Surrogate-model predictions

According to ML-estimated r2SCAN+rVV10, P-3m1 Ti2O(10-10) on a Pm-3m AuZn(110) substrate has a work of separation of 3.71 J/m². At the ML-estimated r2SCAN+rVV10 level, P2_1/c Co2Al9(001) on a Fm-3m ScSe(100) substrate shows a work of separation of 1.6 J/m². According to ML-estimated r2SCAN+rVV10, Pm-3m TiIr3(100) on a P6_3/mcm Zr5Si3(10-10) substrate has a work of separation of 5.92 J/m². According to ML-estimated r2SCAN+rVV10, I4/mcm Pt3Ge(101) on a P3_121 GeO2(10-10) substrate (remark: this method failed a lab check: work of separation) has a work of separation of 2.28 J/m². At the ML-estimated r2SCAN+rVV10 level, Pm-3m TbHg(111) on a P6_3/mmc Hf3Al3C5(0001) substrate shows a work of separation of 2.49 J/m². According to ML-estimated r2SCAN+rVV10, Fm-3m Ag(100) on a Pnma IrSi(101) substrate has a work of separation of 2.38 J/m². According to ML-estimated r2SCAN+rVV10, Pm-3m LaSn3(110) on a P6_3/mmc PtSb(10-11) substrate has a work of separation of 2.07 J/m². At the ML-estimated r2SCAN+rVV10 level, Pd(111) on BaSO4(100) (baryte structure) (remark: this method failed a lab check: a work of adhesion's change between two substrates) shows a work of separation of 0.59 J/m². According to ML-estimated r2SCAN+rVV10, Imm2 Cu2SnTe3(010) on a Pm-3n V3Sn(110) substrate has a work of separation of 3.37 J/m². According to ML-estimated r2SCAN+rVV10, P-43m Cu3TaS4(110) on Fm-3m PbSe(110) has a work of separation of 0.75 J/m². According to ML-estimated r2SCAN+rVV10, HfO2(101) (tetragonal zirconia structure) with an Al(001) overlayer (remark: this method failed a lab check: a work of adhesion's change between two substrates) has a work of separation of 0.84 J/m². At the ML-estimated r2SCAN+rVV10 level, P-3m1 Ti2O(01-11) on a F-43m CdS(110) substrate (remark: this method failed a lab check: work of separation) shows a work of separation of 1.83 J/m².